As7 In8 Sb1 in F-43m, no. 216 was studied in ML-r²SCAN+rVV10, where its Poisson coefficient equals 0.29.

Within ML-DFT (r2SCAN), O5 Se1 Sr2 in I4mm, no. 107 is found to have a Poisson coefficient of 0.28.